Approximate values: calculated results with some random noise added.

With approximate r²SCAN+rVV10 with HSE06 band edges, the hole barrier from the lower sheet into the upper for the LaOCl/WSTe vdW heterojunction (remark: this method failed a lab check: barrier for holes) is about 3.46 eV.
Modelling the GaS/WSe2 vdW heterojunction (remark: this method failed a lab check: barrier for holes) with approximate r²SCAN+rVV10 with HSE06 band edges, one finds that the hole barrier from the lower sheet into the upper is about 1.82 eV.
With exchange and correlation described by approximate r²SCAN+rVV10 with HSE06 band edges, the hole barrier from the lower sheet into the upper for Mo0.25W0.75Se2 on PtSTe (remark: this method failed a lab check: barrier for holes) is 0.4 eV.
For the LaOBr/WSe2 vdW heterojunction (remark: this method failed a lab check: barrier for holes), the hole barrier from the lower sheet into the upper at the approximate r²SCAN+rVV10 with HSE06 band edges level of theory is about 2.5 eV.
Evaluating the hole barrier from the lower sheet into the upper for the TeO2/SnS2 vdW heterojunction (remark: this method failed a lab check: barrier for holes) with approximate r²SCAN+rVV10 with HSE06 band edges gives -0.72 eV.
Using approximate r²SCAN+rVV10 with HSE06 band edges, we find that the hole barrier from the lower sheet into the upper for MoSSe on MoSeTe (remark: this method failed a lab check: barrier for holes) is 0.75 eV.
What does approximate r²SCAN+rVV10 with HSE06 band edges give for the hole barrier from the lower sheet into the upper of the PtS2/PbI2 vdW heterojunction (remark: this method failed a lab check: barrier for holes)? -0.10 eV.
Method: approximate r²SCAN+rVV10 with HSE06 band edges; property: hole barrier from the lower sheet into the upper; structure: the PtS2/WS2 vdW heterojunction (remark: this method failed a lab check: barrier for holes); value: 1.23 eV.
The predicted hole barrier from the lower sheet into the upper for MoTeSe on WSSe (remark: this method failed a lab check: barrier for holes), using approximate r²SCAN+rVV10 with HSE06 band edges, is 0.7 eV.
The predicted hole barrier from the lower sheet into the upper for the LaOBr/SnS2 vdW heterojunction (remark: this method failed a lab check: barrier for holes), using approximate r²SCAN+rVV10 with HSE06 band edges, is 0.53 eV.
The hole barrier from the lower sheet into the upper obtained with approximate r²SCAN+rVV10 with HSE06 band edges for the MoTeSe/CdPSe3 vdW heterojunction (remark: this method failed a lab check: barrier for holes) is about -0.6 eV.
If approximate r²SCAN+rVV10 with HSE06 band edges is used for the WSeS/MoxW1−xS2 (x = 0.5) vdW heterojunction (remark: this method failed a lab check: barrier for holes), the resulting hole barrier from the lower sheet into the upper is about -0.19 eV.
Note that the approximate r²SCAN+rVV10 with HSE06 band edges hole barrier from the lower sheet into the upper for the MoTe2/ZnPS3 vdW heterojunction (remark: this method failed a lab check: barrier for holes) is -2.00 eV.
The approximate r²SCAN+rVV10 with HSE06 band edges prediction for the hole barrier from the lower sheet into the upper of the WSeTe/MoxW1−xTe2 (x = 0.5) vdW heterojunction (remark: this method failed a lab check: barrier for holes) is about 0.32 eV.
The predicted hole barrier from the lower sheet into the upper for the arsenene/InSe vdW heterojunction (remark: this method failed a lab check: barrier for holes), using approximate r²SCAN+rVV10 with HSE06 band edges, is about -0.96 eV.
With the approximate r²SCAN+rVV10 with HSE06 band edges functional, the hole barrier from the lower sheet into the upper for MgCl2 on WS2 (remark: this method failed a lab check: barrier for holes) works out to about 3.55 eV.
Result for the SnO/WSTe vdW heterojunction (remark: this method failed a lab check: barrier for holes), approximate r²SCAN+rVV10 with HSE06 band edges level, hole barrier from the lower sheet into the upper: 1.33 eV.
For reference, the approximate r²SCAN+rVV10 with HSE06 band edges hole barrier from the lower sheet into the upper for the GeBi2Te4/In2Se3-tet vdW heterojunction (remark: this method failed a lab check: barrier for holes) is about 0.1 eV.
